Approximate values from a learned model for real and hypothetical materials (not calculations).

When BiS4SnTl (P21/c, monoclinic) is calculated with ML-HSE06, the optical dielectric constant is 8. We ran ML-HSE06 on In2MgRh3Sb3 (F-43m, cubic) and found that its predicted electronic band gap is 0.0 eV. When interstitial Ga in GaSbSe3 (Pnma) (in the growth that favours it most) is calculated with ML-r²SCAN+rVV10 with HSE06 band edges (remark: further charges may be stable), the formation energy with the Fermi level at midgap is 1.4 eV. When HgMgS2 (I-42d) (temperature: 300) is calculated with ML-r²SCAN+rVV10, the isotopically pure average lattice thermal conductivity at room temperature (r2SCAN, BTE) is 1.0 W/mK. When AgMnO6Te (P312, trigonal) is calculated with ML-r²SCAN+U (remark: without LO-TO splitting), the highest phonon wavenumber at q = 0 (without LO–TO splitting) is 649 cm-1. We ran ML-r²SCAN on Sc3Tm2 (Cmcm, orthorhombic) (remark: 4f levels left out) and found that its predicted electronic band gap is 0.0 eV. When amorphous Sb20Se74S4Te2 is calculated with ML-r²SCAN (remark: a learned potential made the glass), the low-frequency dielectric constant is 17. We ran ML-r²SCAN+rVV10 with HSE06 band edges on CuAu(101) on GeO2(0001) (quartz structure) and found that its Schottky barrier Φ_n is 0.5 eV. We ran ML-r²SCAN+rVV10 with HSE06 band edges on single-layer GeS in contact with Sb(01-12) (remark: this method failed a lab check) and found that its Schottky barrier Φ_n is 1.1 eV. We ran ML-r²SCAN+rVV10 on I41/amd TiO2(101) on R3m InSe(0001) (remark: this method failed a lab check) and found that its W_sep is 0.3 J/m². When Ga2In2Y (P4/nmm, tetragonal) is calculated with ML-r²SCAN, the B_0 is 65 GPa. We ran ML-r²SCAN on the (01-12) surface of Zr2TiIn2Sn2O13 (R3) and found that its surface energy γ is 1.3 J/m². When a single ruthenium impurity atom in W is calculated with ML-r²SCAN, the ΔH_sol (elemental solute reference) is 0.9 eV. When Ge3N4 (P31c) (temperature: 300) is calculated with ML-r²SCAN, the isotopically pure average lattice thermal conductivity at room temperature (r2SCAN, BTE) is 53 W/mK. We ran ML-r²SCAN on GaMn3 (Fm-3m, cubic) and found that its E_f is -0.1 eV atom⁻¹. When single-layer WSSe (Se side down) in contact with ZrC(100) is calculated with ML-r²SCAN+rVV10 with HSE06 band edges (remark: this method failed a lab check), the Schottky barrier Φ_n is 0.7 eV. We ran ML-r²SCAN+rVV10 on a-(HfO2)0.746(La2O3)0.13(ZrO2)0.124 (remark: a learned potential made the glass) and found that its Young modulus is 126 GPa. We ran ML-HSE06 on AgCs3Na2O12Y6 (P-3m1, trigonal) and found that its predicted electronic band gap is 4.2 eV. When BiPtS3 (Pnma, orthorhombic) is calculated with ML-r²SCAN+rVV10, the elastic shear modulus is 23 GPa. We ran ML-r²SCAN+rVV10 on the (110) surface of Dy3Ag3Bi4 (I-43d) and found that its surface energy γ is 1.0 J/m². We ran ML-r²SCAN, quasi-harmonic to first order on Os11Si12Zr (Pm, monoclinic) and found that its mean linear thermal expansion coefficient at room temperature from r2SCAN is 5 10⁻⁶/K. When Fe2Hg3O8Y (P1, triclinic) is calculated with ML-r²SCAN+U, the CBM effective mass is 1.3 m₀. When a-Ga19Sb81 (at.%) is calculated with an ML model of a learned potential, the specific mass is 5.6 g cm⁻³. We ran ML-r²SCAN+rVV10 on monolayer WSSe (S side down) on Al(110) and found that its rigid work of separation is 0.6 J/m².